Machine-learning estimates for real and hypothetical materials (not calculations):

Task: estimate the ML-r2SCAN+rVV10 result for β-BaO2H2(001)/orthorhombic Ta3N5(001) (remark: this method failed a lab check).
Answer: work of separation per unit area 1.7 J/m^2

Task: estimate the ML-r2SCAN+rVV10 result for SiO2(001) (I-42d)/cubic LaCd(100) (remark: this method failed a lab check).
Answer: work of separation per unit area 2.8 J/m^2

Task: estimate the ML-r2SCAN+rVV10 result for cubic ZnSe(110)/zinc-blende ZnTe(100) (remark: this method failed a lab check).
Answer: work of separation per unit area 0.4 J/m^2

Q: What does ML-r2SCAN+rVV10 give for monoclinic Nb2O5(100)/trigonal SiO2(10-11), coincidence cell 2 (remark: this method failed a lab check)?
A: The work of separation per unit area is 2.7 J/m^2.

Q: What does ML-r2SCAN+rVV10 give for trigonal CaMg2As2(0001)/rhombohedral Bi2GeTe4(0001) (remark: this method failed a lab check)?
A: The work of separation per unit area is 0.4 J/m^2.

Q: What does ML-r2SCAN+rVV10 give for trigonal Ti6O(10-10)/tetragonal Ca4As2O(101) (remark: this method failed a lab check)?
A: The work of separation per unit area is 1.9 J/m^2.

Q: What does ML-r2SCAN+rVV10 give for Fd-3m LuIr2(111) on Pmc21 ScAlN2(110) [wurtzite (10-10)], fit 2 (remark: this method failed a lab check)?
A: The work of separation per unit area is 2.9 J/m^2.

Q: What does ML-r2SCAN+rVV10 give for hexagonal Ho(0001)/cubic ScAuSn(100) (remark: this method failed a lab check)?
A: The work of separation per unit area is 2.5 J/m^2.

Q: What does ML-r2SCAN+rVV10 give for tetragonal FePd(001)/trigonal Sb2Te(0001) (remark: this method failed a lab check)?
A: The work of separation per unit area is 2.0 J/m^2.

Task: estimate the ML-r2SCAN+rVV10 result for fcc Al(111)/tetragonal CuAu(101) (remark: this method failed a lab check).
Answer: work of separation per unit area 2.6 J/m^2

Q: What does ML-r2SCAN+rVV10 give for rutile RuO2(100)/orthorhombic Ag3Sn(001) (remark: this method failed a lab check)?
A: The work of separation per unit area is 1.3 J/m^2.

Task: estimate the ML-r2SCAN+rVV10 result for Pnma Na2S5(110) on Fm-3m Rb2Se(111) (remark: this method failed a lab check).
Answer: work of separation per unit area 0.3 J/m^2

Q: What does ML-r2SCAN+rVV10 give for tetragonal Sr2TiO4(001)/hexagonal CuScO2(11-20) (remark: this method failed a lab check)?
A: The work of separation per unit area is 1.4 J/m^2.

Task: estimate the ML-r2SCAN+rVV10 result for orthorhombic Y3GaO6(110)/hexagonal GdInO3(11-20) (remark: this method failed a lab check).
Answer: work of separation per unit area 1.7 J/m^2

Task: estimate the ML-r2SCAN+rVV10 result for tetragonal AlInP2(001) [zincblende (100)]/cubic Cu3TaSe4(110) (remark: this method failed a lab check).
Answer: work of separation per unit area 0.9 J/m^2

Task: estimate the ML-r2SCAN+rVV10 result for Pm-3m ScPt3(111) on Fm-3m CaO(100) (remark: this method failed a lab check).
Answer: work of separation per unit area 1.2 J/m^2